compound, theory, remark, ideal work of separation (W_sep) [J m⁻²]
"P6/mmm LaCu₂(101̄1)/Fd3̄m Si(110) interface, lattice match 2", ML-r²SCAN+rVV10, this method failed a lab check, 2.62